Surrogate-model predictions for known or invented materials

Within ML-r2SCAN with HSE06's shift, melt-quenched amorphous Sc0.59Al0.26B0.15O1.5 (remark: a learned potential made the glass; this method failed a lab check) is found to have an estimated Tauc gap of 5.69 eV.